## GeMg3Pt5 [Cmme, #67]
ML-DFT (r2SCAN) results
shear elastic modulus: 57 GPa

## P(010) [Cmce] covered by AlF3(01-12) [R-3c]
ML-r2SCAN+rVV10 with HSE06 band edges results
valence-band edge of AlF3 above that of P: -7.25 eV

## SrV2O6(001) [Pnma] covered by RbF(100) [Fm-3m]
ML-r2SCAN+rVV10 with HSE06 band edges results
valence-band edge of RbF above that of SrV2O6: -1.22 eV

## amorphous Se93Ta7 oxynitride with 25% N
ML-DFT (r2SCAN) results
remark: a learned potential made the glass
predicted E_g (with band tails): 2.26 eV

## La2Ni3O8Ti [R-3m, #166], V(O)⁰, O-rich
ML-DFT (r2SCAN) results
E_form: 4.75 eV

## C4H11NO2S [Pmn21, #31]
ML-hybrid DFT (HSE06) results
predicted band gap E_g: 6.99 eV

## Pd2RbSb2 [Amm2, #38]
ML-r2SCAN+rVV10 results
predicted band gap E_g: 0.00 eV

## Sr2LuGaSe5 [Cmc21], Li on Sr's site
ML-r2SCAN with HSE06 band edges results
remark: further charges may be stable
(+1/0) charge transition level above the VBM: 0.18 eV

## AgIrMg2 [F-43m, #216], (331) face
ML-DFT (r2SCAN) results
γ_surf: 1.22 J m⁻²

## Ca2SnO4 [I4/mmm], Ca and Sn on each other's sites, charge: 0
ML-DFT (r2SCAN) results
energy required to interchange two atoms on nearby lattice sites: 2.47 eV

## Ba0.5Ca0.5Hf0.25Sn0.75O3/Ca0.5Pb0.5Sn0.75Ge0.25O3 heterojunction (substrate: SrTiO3(001))
an ML model of a dielectric-dependent hybrid+SOC results
remark: this method failed a lab check
valence-band edge of Ba0.5Ca0.5Hf0.25Sn0.75O3 above that of Ca0.5Pb0.5Sn0.75Ge0.25O3: -1.48 eV

## film of Nd0.6Zn0.4O1.3 on GaN
ML-r2SCAN with hybrid band edges results
remark: a learned potential made the glass; this method failed a lab check; 4f levels left out
conduction band offset (Nd0.6Zn0.4O1.3 relative to GaN): 0.74 eV

## β-(AlxGa1−x)2O3 (x = 0.375)/β-Al0.75In0.5Ga0.75O3 heterojunction (substrate: β-In0.25Ga1.75O3(010))
an ML model of a dielectric-dependent hybrid+SOC results
remark: this method failed a lab check
conduction-band edge of β-Al0.75In0.5Ga0.75O3 above that of β-Al0.75Ga1.25O3: -0.68 eV

## InxAl1−xAs (x = 0.4375)/GaAs1−xSbx (x = 0.0625) heterojunction (substrate: InP(001))
ML-HSE06+SOC results
remark: this method failed a lab check
conduction-band edge of GaAs0.9375Sb0.0625 above that of In0.4375Al0.5625As: -0.42 eV

## CaRuIn2 [Pnma], In and Ru on each other's sites, charge: 0
ML-DFT (r2SCAN) results
energy required to interchange two atoms on nearby lattice sites: 1.46 eV

## Au(111) on a TiC(001) (rock salt structure) substrate
ML-r2SCAN+rVV10 results
remark: this method failed a lab check
separation work: 1.84 J m⁻²

## amorphous Cu74Al26 oxide
ML-r2SCAN with HSE06's shift results
remark: a learned potential made the glass; this method failed a lab check
predicted Tauc gap: 3.38 eV

## SrTl3 [Pn-3m]
ML-DFT (r2SCAN) results
shear elastic modulus: 14.3 GPa

## SbSn2Y3Zr2 [P4/nmm, #129], (001) face
ML-DFT (r2SCAN) results
work function: 3.76 eV

## AsGaMg [P21/c, #14]
ML-r2SCAN+rVV10 results
bulk elastic modulus: 56 GPa

## amorphous Ta0.7Hf0.3O2.35 on Si
ML-r2SCAN with hybrid band edges results
remark: a learned potential made the glass; this method failed a lab check
conduction band offset (Ta0.7Hf0.3O2.35 relative to Si): 0.79 eV

## amorphous Te18Se82
ML-r2SCAN+D3 results
remark: a learned potential made the glass
E_form: 0.09 eV per atom

## Pd5Au3CuGa [C2/m]
ML-DFT (r2SCAN) results
heat of formation: -0.25 eV per atom

## RbZrF5 [P-1]
ML-PBE0 results
remark: without LO-TO splitting
highest optical phonon frequency at Γ: 604 cm^-1

## In2Ir2Mg [P4/nmm, #129], (In_Ir + Ir_In) defect complex, charge: 0
ML-DFT (r2SCAN) results
energy required to interchange two atoms on nearby lattice sites: 1.64 eV

## Hf3ZrCo [Cmmm]
ML-DFT (r2SCAN) results
unscreened plasma frequency: 2.86 eV

## Hf3P3Pd4Sn3Y4 [Pmm2, #25]
ML-DFT (r2SCAN) results
remark: without LO-TO splitting
highest optical phonon frequency at Γ: 299 cm^-1

## TiO2(101) [P42/mnm] covered by TlSe(100) [I4/mcm], lattice match 2
ML-r2SCAN+rVV10 with HSE06 band edges results
valence-band edge of TlSe above that of TiO2: 2.02 eV

## Se0.44Pb0.38As0.18 glass
ML-r2SCAN+rVV10 results
remark: a learned potential made the glass
modulus of elasticity in tension: 23.4 GPa

## film of Al2Ti2N7 on SiGe
ML-r2SCAN with hybrid band edges, after melting in r2SCAN results
remark: this method failed a lab check
conduction band offset (Al2Ti2N7 relative to SiGe): 0.34 eV

## Zn0.79Te0.21Ox glass
ML-DFT (r2SCAN) results
remark: a learned potential made the glass
static k value: 14.3

## AuFSeSr [P4/nmm, #129], V(F)
ML-r2SCAN with HSE06 band edges results
remark: further charges may be stable
(+1/0) charge transition level above the VBM: 1.41 eV